Estimates, from a fitted model

For each compound: ML-estimated volume per atom [Å³]; ML-estimated melting temperature T_m [K]; ML-estimated formation enthalpy [eV/atom]
CrCaNO5 is 11.96 1338 -1.84
B2Cl2H6Zn is 13.19 385 -0.43
MnCaF4 is 13.61 1277 -3.58
InAg5Ba is 22.3 1055 -0.20
LiYS1.5Se0.5 is 21.4 1705 -2.08
O6SbSr2Yb (R-3) is 13.76 2372 -3.03
PbCSOCl is 19.79 773 -0.86
LaZrI5O16 is 15.86 973 -1.18
Al2K3Na3F12 is 13.61 1142 -3.47
ZrP2C4I2N2O6 is 21.4 787 -1.15
Rb4BAsNO4F is 18.98 942 -1.98
Co10Pb2S4Cl7O16 is 15.99 1084 -1.27
CuSi3Ag2O8 is 13.01 1207 -2.16
Zn2Al2Eu is 20.3 1195 -0.39
OsNiSr2O6 is 12.11 1775 -2.12
ordered Al0.4Ga0.6 is 18.12 479 -0.04
BH5C6S3O2 is 13.07 487 -0.27
Ta0.15V2.85Si is 13.37 2213 -0.44
BiCu2GaO5 is 12.54 1407 -1.33
K2H9C6Se4FO2 is 14.11 487 -0.44
Cs4SbTe7As3 is 39.9 777 -0.58
Sr3Ga2O12H12 is 9.83 918 -1.76
SrSb2Rh is 25.3 1448 -0.78
Er2W3S12 is 24.4 1189 -0.98
PtMo3Se7I6 is 30.5 784 -0.33
NiSm2S4 is 19.94 1657 -1.78
LaPtGa3 is 19.64 1446 -0.84
Ca4F6O (P63mc) is 13.36 1671 -4.07
RbAg3O2 is 21.2 890 -0.52
HfB6 is 8.95 2587 -0.30
CsCdSb3O6 is 19.31 1033 -1.52
AlBeGeHO5 is 9.14 1520 -2.52